Surrogate-model predictions

diamond cubic Si in Fd-3m, interstitial F next to interstitial N by ML-HSE06 -> binding energy (energy released on pairing) for Fermi energy at mid-gap 1.86 eV
α-Al2O3 in R-3c, Li on Al's site next to a vacancy of Al by ML-predicted HSE06 -> binding energy (energy released on pairing) for (Li$_\text{Al}$-V$_\text{Al}$)$^{3+}$ from Li$_\text{Al}^{+}$ + V$_\text{Al}^{2+}$ 0.45 eV
monoclinic HfO$_{2}$ in P2$_{1}$/c, No. 14, Nb$_\text{Hf}$–Li$_\text{i}$ pair by surrogate HSE06 (remark: shallow levels aren't counted) -> transition level ε(2-/-) measured down from the CBM 0.03 eV
wurtzite AlN in P63mc, Re on Al's site next to interstitial Cr by estimated HSE06 -> binding energy (energy released on pairing) for (Re$_\text{Al}$-Cr$_\text{i}$)$^{4+}$ from Re$_\text{Al}^{2+}$ + Cr$_\text{i}^{2+}$ -1.78 eV
hexagonal BN, Ti$_\text{B}$–H$_\text{i}$ pair by ML-estimated HSE06 (remark: shallow levels aren't counted) -> transition level ε(-/0) measured from the VBM 4.66 eV
GaN, F$_\text{N}$–Si$_\text{N}$ pair by surrogate HSE06 (remark: shallow levels aren't counted) -> transition level ε(+/2+) measured from the VBM 0.56 eV
GaAs, Si$_\text{Ga}$–C$_\text{i}$ pair by estimated HSE06 (remark: shallow levels aren't counted) -> transition level ε(0/+) measured from the VBM 0.68 eV
fluorite-type CaF$_{2}$, Au$_\text{i}$ migration, q=+1 by ML-r²SCAN -> migration barrier 1.27 eV